1. monoclinic B2O6Ra3 (C2/m): ML-r²SCAN distance to the next conduction band 1.2 eV
2. tetragonal Cl2Cs2ORb2 (I4/mmm): ML-r2SCAN+rVV10 distance to the next conduction band 0.8 eV